At the ML-r2SCAN+rVV10 level, the rutile IrO2 (101)/zinc-blende ZnTe (110) interface (remark: this method failed a lab check) shows a work of separation of 0.91 J/m².
At the ML-r2SCAN+rVV10 level, the tetragonal Fe2B (211)/C49 ZrSi2 (021) interface (remark: this method failed a lab check) shows a work of separation of 3.42 J/m².
At the ML-r2SCAN+rVV10 level, the monoclinic MgV2O6 (001)/trigonal V6C5 (0001) interface (remark: this method failed a lab check) shows a work of separation of 2.03 J/m².
According to ML-r2SCAN+rVV10, the cubic Li3Sb (110)/thortveitite-type In2Si2O7 (010) interface (remark: this method failed a lab check) has a work of separation of 1.99 J/m².
According to ML-r2SCAN+rVV10, the β′-TaRu (110)/hexagonal MoTe2 (0001) interface (remark: this method failed a lab check) has a work of separation of 1.51 J/m².
According to ML-r2SCAN+rVV10, the spinel ZnRh2O4 (100)/hexagonal NbN (10-11) interface (remark: this method failed a lab check) has a work of separation of 5.38 J/m².
According to ML-r2SCAN+rVV10, Fm-3m PtIn2(111) on P63/mmc CuAlO2(11-20) (remark: this method failed a lab check) has a work of separation of 0.87 J/m².
At the ML-r2SCAN+rVV10 level, the cubic Laves phase YPt2 (110)/cubic Y2O3 (110) interface (remark: this method failed a lab check) shows a work of separation of 1.99 J/m².